Provenance: each value below was estimated by a machine-learned model emulating the named method, and none was calculated or measured. Some random noise has been added.

For the cluster binding energy (isolated neutral vacancy and dopants minus the neutral cluster) of a vacancy decorated with two Be and two Sb on adjacent substitutional sites in diamond-cubic Ge (Fd-3m), surrogate hybrid DFT (HSE06) yields 5.1 eV.
In the surrogate hybrid DFT (HSE06) description of a complex of a substitutional Re impurity and a Ti interstitial in Si, the E<sub>bind</sub> for neutral pair from neutral constituents (positive if bound) is 1.68 eV.
Next is an interface between Mg and Si(111) containing an extra carbon atom between lattice sites (remark: an idealized interface), where surrogate DFT (r2SCAN) puts the interface segregation energy (lowest-energy interface site minus semiconductor bulk site) at about -2.26 eV.
The value we adopt for the surrogate DFT (r2SCAN) interface segregation energy of an interface between Sr and Si(110) containing a single cobalt interstitial (remark: an idealized interface) is -1.7 eV.
Modelling the complex formed by substitutional barium and substitutional vanadium in silicon-I with surrogate hybrid DFT (HSE06), one finds that the association energy (positive = bound) for neutral pair from neutral constituents is 3.2 eV.
The value we adopt for the surrogate DFT (r2SCAN) segregation energy (final minus initial energy as the dopant leaves the semiconductor interior for the best interface site) of iron at an interstitial site sitting between the YSb (rock salt) film and the Si(001) surface (remark: an idealized interface) is -1.6 eV.
Q: What is the surrogate hybrid DFT (HSE06) binding energy of the complex (energy released on pairing) for neutral pair from neutral constituents for Au_Ga-V_As in CuAu-I ordered As2GaIn (P-4m2, ordered mixed crystal)? A: 1.0 eV.
If surrogate DFT (r2SCAN) is used for interstitial zirconium at the junction of Ni and Si(001) (remark: an idealized interface), the resulting best-site segregation energy (interface minus semiconductor interior) is -3.6 eV.
The surrogate hybrid DFT (HSE06) functional places the binding energy E_b (positive means attraction) for neutral defects for the Co-Sb pair (Co_{Sn}–Sb_{O}) in cassiterite (SnO2) at 2.9 eV.
For Y-terminated YB₂(112̄1) coated with NiAl(110), with 0.29 ML of sulfur at the boundary (remark: not checked against measurements), the relaxed interfacial work of separation at the surrogate DFT (r2SCAN) level of theory is about 0.7 J m-2.
With exchange and correlation described by surrogate hybrid DFT (HSE06), the pair binding energy (energy released on pairing) for neutral pair from neutral constituents for the (F_{Ge} + Sc_{Ge}) complex in zinc-blende SiGe (ordered alloy phase) is about 2.5 eV.
The predicted segregation energy (best interface site versus semiconductor bulk, negative values favour pile-up) for a substitutional selenium atom at the interface that Si(111) forms with Pt₂Si (remark: an idealized interface), using surrogate DFT (r2SCAN), is -1.8 eV.
The surrogate DFT (r2SCAN) data give the work of separation (relaxed, with the impurity staying on whichever surface gives the lower energy) for HfSi₂(101) coated with NiAl(110), with a sheet density of 3.3e14 fluorine atoms per cm² at the boundary (remark: not checked against measurements) as 1.3 J m-2.
This section concerns the As_Ge substitutional defect sitting between the Sc (hcp) film and the Ge(001) surface (remark: an idealized interface), whose energy of segregation (dopant at the optimal interface site minus dopant in the semiconductor) in surrogate DFT (r2SCAN) is -1.3 eV.
